Within ML-r2SCAN+U, Mn2BaF6 (space group R3) is found to have an electron effective mass along c of 0.52 m_e. Within ML-DFT-r2SCAN, C9H8Cl3NO2 (space group P-1) is found to have a F_vib including zero-point energy at 600 K of 109 meV per atom.